Estimates for ideal, clean interfaces

At the ML-r²SCAN+rVV10 level, Fd-3m MgCu2(100) on P42/mnm SnO2(100) (remark: this method failed a lab check: work of separation) shows a work of separation of 2.64 J/m². At the ML-r²SCAN+rVV10 level, Fd-3m YIr2(100) on Fm-3m LiBr(100) (remark: this method failed a lab check: work of separation) shows a work of separation of 0.69 J/m². According to ML-r²SCAN+rVV10, a B2 TbMg(100)/cubic YIr$_{2}$(100) junction has a work of separation of 3.93 J/m². At the ML-r²SCAN+rVV10 level, a cubic VN(100)/rhombohedral Ni$_{3}$Se$_{2}$(10-11) junction shows a work of separation of 1.22 J/m².